Task: estimate the ML-r²SCAN result for Si as a dilute alloying solute in bcc vanadium.
Answer: solution energy relative to the elemental solute -1.56 eV

Q: What does ML-r²SCAN give for Pt as a dilute alloying solute in tin (Sn) (I4_1/amd)?
A: The solution energy relative to the elemental solute is -0.53 eV.